Estimates, from a fitted model

For each compound: ML-estimated C12 [gigapascals]; ML-estimated point of fusion [K]; ML-estimated Debye temperature Θ_D [K]; ML-estimated formation enthalpy [eV/atom]; ML-estimated bulk modulus [GPa]
W0.94Ca0.06 is 190, 3149, 340, 0.08, 290
Ge0.08Sn0.92 is 36, 510, 200, -0.03, 52
Mg0.99Mn0.01O2H2 is 43, 1013, 580, -1.92, 40.8
Mn0.98Sr0.01Ca0.01CO2.94I0.06 is 90, 1296, 490, -1.84, 106
Ti0.5Nb0.5C0.93 is 140, 3358, 830, -0.90, 269
Ti3Ge is 80, 1851, 380, -0.48, 119
Eu2Hf2O7 is 100, 2520, 440, -3.71, 180
cubic Cl2CsK (Fm-3m, No. 225) is 7.5, 938, 170, -2.27, 16.9
Ru2Ge0.3P0.7 is 190, 1812, 350, -0.37, 252
Br2O5 is 11, 378, 220, 0.03, 17.1
H3InO3 is 51, 888, 410, -1.35, 61
La1.75Sr0.25CuO4 is 90, 1952, 420, -2.88, 133
Al2Re is 110, 2072, 470, -0.40, 180
AgGeNi2 is 140, 1162, 270, -0.15, 151
CaErCl5 is 12, 948, 200, -2.62, 23.7
Tc7Ni is 220, 2059, 460, -0.06, 287